Formula; Method; Gibbs energy of GB segregation [eV]
solid solution of iodine in rhodium at a temperature of 850 K; ML-r2SCAN; -1.28
solid solution of zinc in ruthenium at a temperature of 650 K; ML-r2SCAN; -0.47
solid solution of germanium in copper at a temperature of 900 K; ML-r2SCAN; -0.37
B in hcp Co at 700 K; ML-r2SCAN; -1.29
solid solution of lanthanum in nickel at a temperature of 400 K; ML-r2SCAN; -2.19
solid solution of barium in platinum at a temperature of 550 K; ML-r2SCAN; -1.98
Be in Co at 750 K; ML-r2SCAN; -0.31
solid solution of bromine in ruthenium at a temperature of 700 K; ML-r2SCAN; -1.56
solid solution of cadmium in tantalum at a temperature of 600 K; ML-r2SCAN; -0.42
solid solution of fluorine in nickel at a temperature of 800 K; ML-r2SCAN; -1.42
solid solution of phosphorus in cobalt at a temperature of 400 K; ML-r2SCAN; -0.92
mercury in hexagonal close-packed cobalt at 400 K; ML-r2SCAN; -0.66
solid solution of phosphorus in aluminum at a temperature of 550 K; ML-r2SCAN; -0.59
solid solution of gallium in copper at a temperature of 650 K; ML-r2SCAN; -0.23
Sc in Au at 600 K; ML-r2SCAN; -0.16
solid solution of palladium in iridium at a temperature of 650 K; ML-r2SCAN; -0.34
solid solution of boron in aluminum at a temperature of 650 K; ML-r2SCAN; -0.80
solid solution of hydrogen in titanium at a temperature of 600 K; ML-r2SCAN; 0.01
solid solution of oxygen in nickel at a temperature of 800 K; ML-r2SCAN; -1.28
solid solution of silicon in cobalt at a temperature of 900 K; ML-r2SCAN; -0.28
solid solution of lanthanum in iridium at a temperature of 600 K; ML-r2SCAN; -2.20
solid solution of potassium in cobalt at a temperature of 600 K; ML-r2SCAN; -1.88
Ta in Ti at 650 K; ML-r2SCAN; -0.21
solid solution of magnesium in copper at a temperature of 900 K; ML-r2SCAN; -0.44